ML-r2SCAN+rVV10 gives Nb(110) on top of Mg-terminated KMgF₃(001) an interfacial spacing d of 2.50 Å.
ML-r2SCAN+rVV10 gives Ba(110) on top of β-gallia-type Ga₂O₃(100) an interfacial spacing d of 1.93 Å.